Approximate values: calculated results with some random noise added.

According to approximate DFT-HSE06, the trap depth Ec − Et (0/-1) for the complex formed by lanthanum on the zirconium site and calcium on the zirconium site (LaZr–CaZr) in monoclinic zirconium dioxide (P2₁/c, no. 14) (remark: the host may rearrange around Ca_Zr–La_Zr(0); the host may rearrange around Ca_Zr–La_Zr(-1)) equals 4.3 eV.
In the case of a tetragonal Rb₂HgO₂(101)/zircon-type YVO₄(100) stack, the Ec(film) - Ec(substrate) from approximate r2SCAN+rVV10 with HSE06 band edges is about 1.3 eV.
The Em (3D) for Beᵢ diffusion in rocksalt magnesia (+2 charge state), according to approximate DFT-r2SCAN, is about 2.53 eV.
This section concerns B migration by the interstitial mechanism in YF3 (Pnma, orthorhombic, charge -1, unpaired electrons: 2) (remark: In HSE06 the form with 0 unpaired electrons is 0.13 eV lower, and its own barrier is 1.29 eV), whose ΔEm for migration in the (1 0 0) plane in approximate DFT-r2SCAN is about 1.26 eV.
Our approximate DFT-r2SCAN estimate of the trap level Et − Ev (-1/-2) for the complex formed by interstitial hydrogen and chlorine on the oxygen site (Hᵢ–Cl_{O}) in copper(I) oxide (Pn3̄m, no. 224) is about 1.21 eV.
In the approximate DFT-HSE06 description of the complex formed by interstitial hydrogen and silicon on the nitrogen site (Hᵢ–Si_{N}) in β-silicon nitride (P6₃/m, no. 176), the metastable trap depth Ec − Et (0/-1) is 0.3 eV.
Our approximate HSE06 + spin-orbit coupling estimate of the Ec(second layer) - Ec(first layer) for the Al₀.₈₇₅Ga₀.₁₂₅As₀.₉₃₇₅Sb₀.₀₆₂₅/Ga₀.₃₁₂₅Al₀.₆₈₇₅As heterojunction grown on GaAs(110) is about 0.16 eV.
The approximate DFT-r2SCAN prediction for the E(Si site, 5th atomic layer of Si) − E(main interface site) of Zn_Ge or Zn_Si at the Si₀.₅Ge₀.₅/Si(110) interface (1.19×10¹⁴/cm²) (remark: the alloy is an ordered stand-in) is about 0.38 eV.
For reference, the approximate r2SCAN+rVV10 with HSE06 band edges Ec(film) - Ec(substrate) for C2/m AlNbO4(001) on Fm-3m SrO(100) is -1.06 eV.
We consider GaAs/In0.0625Al0.9375P0.625Sb0.375 on GaAs(001), for which the approximate HSE06 + spin-orbit coupling Ev(first layer) - Ev(second layer) is -0.12 eV.
The approximate DFT-r2SCAN number for the highest TS energy among impurity hops of Cr migration by the vacancy mechanism in NiSi (Pnma, orthorhombic, on Ni's site, paired with a vacancy of Ni) is about 1.7 eV.
Note that the approximate DFT-HSE06 ΔE_seg (Al₀.₂₅Ga₀.₇₅As bulk → interface) for substitutional Ge on the Al or Ga site at the Al₀.₂₅Ga₀.₇₅As/GaAs(001) heterointerface (1.56×10¹⁴/cm²) is about 0.0 eV.
With the approximate DFT-HSE06 functional, the Eb (neutral defects, positive means attraction) for the complex formed by silicon on the zinc site and fluorine on the oxygen site (SiZn–FO) in wurtzite zinc(II) oxide works out to about -1.5 eV.
